Estimated by a model fitted to DFT

* Pnnm Pd₂B (010) grown on P6/mmm ScB₂ (0001): ML-predicted r2SCAN+rVV10 work of separation W_sep 3.5 J/m2
* Cmcm ScGe (010) grown on P2₁/m ZrTe₃ (001): ML-predicted r2SCAN+rVV10 work of separation W_sep 1.3 J/m2
* Fm-3m LaH2(110) on Fm-3m Mg2Sn(110): ML-predicted r2SCAN+rVV10 (remark: this method failed a lab check: work of separation) work of separation W_sep 1.2 J/m2
* I-42m Cu2CdSiTe4(001) on Fm-3m LiH(100): ML-predicted r2SCAN+rVV10 work of separation W_sep 0.5 J/m2